Q: What does ML-HSE06 with spin–orbit coupling give for Al0.75Ga0.25As0.9375P0.0625/In0.6875Al0.3125As on GaAs(001) (remark: this method failed a lab check)?
A: The valence band offset Ev(Al0.75Ga0.25As0.9375P0.0625) − Ev(In0.6875Al0.3125As) is -0.51 eV.

Q: What does ML-HSE06 with spin–orbit coupling give for the junction between GaAs and Cd0.6875Hg0.3125Se grown on GaP(001) (remark: this method failed a lab check)?
A: The valence band offset Ev(GaAs) − Ev(Hg0.3125Cd0.6875Se) is 0.32 eV.